Machine-learning estimates, not calculations

{"formula": "α-quartz SiO2", "sg": "P3221", "case": "vacancy of O next to interstitial vanadium (V, which isn't a vacancy)", "xc": "ML-estimated HSE06", "remark": "shallow levels aren't counted", "(+1/0) level relative to the valence band maximum [eV]": 5.23}
{"formula": "θ-Al2O3", "case": "nearest-neighbor pair of an extra, interstitial iron atom and germanium in place of one aluminum atom", "xc": "estimated HSE06", "remark": "shallow levels aren't counted", "E(0/-1) − E_VBM [eV]": 5.15}
{"formula": "o-HfO2", "sg": "Pca21", "case": "complex of W replacing a Hf atom and an O_i interstitial", "xc": "ML-HSE06", "remark": "shallow levels aren't counted", "-2/-3 thermodynamic level (from VBM) [eV]": 4.98}
{"formula": "wurtzite AlN", "case": "tin substituting for aluminum next to zirconium in place of one aluminum atom", "xc": "ML-predicted HSE06", "remark": "shallow levels aren't counted", "ε(0/-1) referenced to the valence band edge [eV]": 4.63}
{"formula": "HfZrO4", "sg": "Pc", "case": "Ca on Hf's site next to Mg on Hf's site, an ordered alloy", "xc": "ML-predicted HSE06", "remark": "shallow levels aren't counted", "-2/-4 ionization level above the VBM [eV]": 1.84}
{"formula": "InGaZnO4", "sg": "P2/m", "case": "W_In-N_i complex, an ordered alloy", "xc": "estimated HSE06", "remark": "shallow levels aren't counted", "E(+3/+2) − E_VBM [eV]": 0.67}
{"formula": "diamond cubic Si", "case": "single Li interstitial next to a single S atom replacing Si", "xc": "estimated HSE06", "remark": "shallow levels aren't counted", "+2/+1 charge-state transition energy above the VBM [eV]": 0.06}
{"formula": "β-Si3N4", "case": "nearest-neighbour pair of the S-on-N substitution and Si occupying one N site", "xc": "ML-estimated HSE06", "remark": "shallow levels aren't counted", "0/-2 level relative to the VBM [eV]": 4.8}
{"formula": "wurtzite GaN", "case": "C_N-F_i pair", "xc": "ML-HSE06", "remark": "shallow levels aren't counted", "transition level above valence band (0/-1) [eV]": 1.82}
{"formula": "monoclinic ZrO2", "case": "P on O's site next to a vacancy of O", "xc": "surrogate HSE06", "remark": "shallow levels aren't counted", "transition level above valence band (+1/0) [eV]": 4.27}
{"formula": "4H-SiC", "sg": "P63mc", "case": "Be_Si-Se_C pair", "xc": "ML-estimated HSE06", "remark": "shallow levels aren't counted", "(+1/0) level measured from the valence band maximum [eV]": 0.05}
{"formula": "fluorite CaF2", "case": "complex of Ta on the Ca sublattice and Y at a site normally held by Ca at nearest-neighbour separation", "xc": "ML-predicted HSE06", "remark": "shallow levels aren't counted", "ε(+1/0) above the valence band maximum [eV]": 7.85}